Crystal  Functional  Remark  Vth change [V]
amorphous SiO2/HfO2 with an oxide layer of 75% Tm and 25% Tc  ML-r2SCAN  a learned potential made the glass; this method failed a lab check; the HfO2 is largely crystalline  -0.234
SiO2/HfO2 (amorphous, oxide dipole layer with Tb/Ta = 75/25)  ML-r2SCAN  a learned potential made the glass; this method failed a lab check; the HfO2 is largely crystalline  -0.288
amorphous SiO2/HfO2 stack with an oxide layer whose cations are 50% barium and 50% vanadium at a combined areal density of 3.6×10¹⁴ cm⁻²  ML-r2SCAN  a learned potential made the glass; this method failed a lab check; the HfO2 is largely crystalline  -0.775
SiO2/HfO2 (amorphous, oxide dipole layer with La/Lu = 50/50)  ML-r2SCAN  a learned potential made the glass; this method failed a lab check; the HfO2 is largely crystalline  -0.449
SiO2/HfO2 (amorphous, oxide dipole layer with Pr/Tb = 50/50)  ML-r2SCAN  a learned potential made the glass; this method failed a lab check; the HfO2 is largely crystalline  -0.526
SiO2/HfO2 (amorphous, oxide dipole layer with Cs/Mg = 75/25)  ML-r2SCAN  a learned potential made the glass; this method failed a lab check; the HfO2 is largely crystalline  -1.871
a-SiO2/a-HfO2 (Pm oxide layer, 10.9×10¹⁴ cations cm⁻²)  ML-r2SCAN  a learned potential made the glass; this method failed a lab check; the HfO2 is largely crystalline  -0.546
SiO2/HfO2 (amorphous, oxide dipole layer with Pr/Ti = 75/25)  ML-r2SCAN  a learned potential made the glass; this method failed a lab check; the HfO2 is largely crystalline  -0.460
SiO2/HfO2 (amorphous, oxide dipole layer with Sr/Ba = 75/25)  ML-r2SCAN  a learned potential made the glass; this method failed a lab check; the HfO2 is largely crystalline  -1.231
amorphous SiO2/HfO2 with an oxide layer of 75% Sn and 25% Ge  ML-r2SCAN  a learned potential made the glass; this method failed a lab check; the HfO2 is largely crystalline  -0.036
SiO2/HfO2 (amorphous, oxide dipole layer with Be/B = 50/50)  ML-r2SCAN  a learned potential made the glass; this method failed a lab check; the HfO2 is largely crystalline  0.025
SiO2/HfO2 (amorphous, oxide dipole layer with P/Tc = 75/25)  ML-r2SCAN  a learned potential made the glass; this method failed a lab check; the HfO2 is largely crystalline  -0.459
SiO2/HfO2 (amorphous, oxide dipole layer with Eu/Tl = 50/50)  ML-r2SCAN  a learned potential made the glass; this method failed a lab check; the HfO2 is largely crystalline  -0.833
SiO2/HfO2 (amorphous, oxide dipole layer with In/Pr = 75/25)  ML-r2SCAN  a learned potential made the glass; this method failed a lab check; the HfO2 is largely crystalline  -0.291
SiO2/HfO2 (amorphous, oxide dipole layer with Tl/Mg = 75/25)  ML-r2SCAN  a learned potential made the glass; this method failed a lab check; the HfO2 is largely crystalline  -1.049
SiO2/HfO2 (amorphous, oxide dipole layer with La/Pa = 50/50)  ML-r2SCAN  a learned potential made the glass; this method failed a lab check; the HfO2 is largely crystalline  -0.347
SiO2/HfO2 (amorphous, oxide dipole layer with Li/B = 75/25)  ML-r2SCAN  a learned potential made the glass; this method failed a lab check; the HfO2 is largely crystalline  -0.806
amorphous SiO2/HfO2 stack with an oxide layer whose cations are 50% lanthanum and 50% lutetium at a combined areal density of 3.6×10¹⁴ cm⁻²  ML-r2SCAN  a learned potential made the glass; this method failed a lab check; the HfO2 is largely crystalline  -0.449
SiO2/HfO2 (amorphous, oxide dipole layer with Dy/W = 75/25)  ML-r2SCAN  a learned potential made the glass; this method failed a lab check; the HfO2 is largely crystalline  -0.265
SiO2/HfO2 (amorphous, oxide dipole layer with Eu/Lu = 75/25)  ML-r2SCAN  a learned potential made the glass; this method failed a lab check; the HfO2 is largely crystalline  -0.379
SiO2/HfO2 (amorphous, oxide dipole layer with Ho/Sc = 75/25)  ML-r2SCAN  a learned potential made the glass; this method failed a lab check; the HfO2 is largely crystalline  -0.303
SiO2/HfO2 (amorphous, oxide dipole layer with Te/Lu = 75/25)  ML-r2SCAN  a learned potential made the glass; this method failed a lab check; the HfO2 is largely crystalline  -0.676
a-SiO2/a-HfO2 (Mo oxide layer, 10.9×10¹⁴ cations cm⁻²)  ML-r2SCAN  a learned potential made the glass; this method failed a lab check; the HfO2 is largely crystalline  -0.245
amorphous SiO2/HfO2 stack with an oxide layer whose cations are 50% lanthanum and 50% tungsten at a combined areal density of 10.9×10¹⁴ cm⁻²  ML-r2SCAN  a learned potential made the glass; this method failed a lab check; the HfO2 is largely crystalline  -0.418
amorphous SiO2/HfO2 with an oxide layer of 50% Ba and 50% Te  ML-r2SCAN  a learned potential made the glass; this method failed a lab check; the HfO2 is largely crystalline  -1.040
SiO2/HfO2 (amorphous, oxide dipole layer with Pr/Al = 75/25)  ML-r2SCAN  a learned potential made the glass; this method failed a lab check; the HfO2 is largely crystalline  -0.479
SiO2/HfO2 (amorphous, oxide dipole layer with Ba/C = 75/25)  ML-r2SCAN  a learned potential made the glass; this method failed a lab check; the HfO2 is largely crystalline  -1.288
SiO2/HfO2 (amorphous, oxide dipole layer with Rb/U = 75/25)  ML-r2SCAN  a learned potential made the glass; this method failed a lab check; the HfO2 is largely crystalline  -1.337
SiO2/HfO2 (amorphous, oxide dipole layer with Al/U = 50/50)  ML-r2SCAN  a learned potential made the glass; this method failed a lab check; the HfO2 is largely crystalline  -0.010
amorphous SiO2/HfO2 stack with an oxide layer whose cations are 50% silver and 50% thallium at a combined areal density of 10.9×10¹⁴ cm⁻²  ML-r2SCAN  a learned potential made the glass; this method failed a lab check; the HfO2 is largely crystalline  -1.009
amorphous SiO2/HfO2 with an oxide layer of 75% Sn and 25% Sm  ML-r2SCAN  a learned potential made the glass; this method failed a lab check; the HfO2 is largely crystalline  -0.137
amorphous SiO2/HfO2 with an oxide layer of 75% Li and 25% Ti  ML-r2SCAN  a learned potential made the glass; this method failed a lab check; the HfO2 is largely crystalline  -0.780